Surrogate-model predictions

Fm-3m BaS(100) on Pm-3m Na3OCl(110) / estimated r2SCAN+rVV10 / work of separation: 0.45 J/m²
F-43m CuI(100) on R-3m LiRhO2(10-14) / estimated r2SCAN+rVV10 / work of separation: 0.81 J/m²
LaZn(100) (Pm-3m) grown on La2BiO2(103) (I4/mmm) / estimated r2SCAN+rVV10 / work of separation: 1.47 J/m²
P63/mmc Co(0001) on P42/mnm RuO2(100) / estimated r2SCAN+rVV10 / work of separation: 3.05 J/m²
magnesium ditelluride (100) (Pa-3) grown on silver metasilicate (001) (P2_12_12_1) / estimated r2SCAN+rVV10 / work of separation: 1.25 J/m²
Pm-3m HoRh(111) on Fm-3m ZrC(100) / estimated r2SCAN+rVV10 / work of separation: 2.76 J/m²
iron(110) coating on diniobium carbide (01−11) / estimated r2SCAN+rVV10 (remark: this method has passed no lab check, and failed one on pairs that react) / work of separation: 4.18 J/m²
beryllium telluride (111)B (F-43m) grown on KTbS2(0001) (R-3m) / estimated r2SCAN+rVV10 / work of separation: 0.55 J/m²
aluminum phosphate (0001) (P3_121) grown on SrCaSi(001) (Pnma) / estimated r2SCAN+rVV10 / work of separation: 2.23 J/m²
SrNbO3(010) (Pnma) grown on dititanium nitride (111) (P4_2/mnm) / estimated r2SCAN+rVV10 / work of separation: 3.2 J/m²
AgMg(110) coating on B-terminated magnesium diboride (10−14) / estimated r2SCAN+rVV10 (remark: this method has passed no lab check, and failed one on pairs that react) / work of separation: 1.75 J/m²
dinickel silicide (101) (Pnma) grown on Ca2PI(0001) (R-3m) / estimated r2SCAN+rVV10 (remark: this method failed a lab check: work of separation) / work of separation: 0.47 J/m²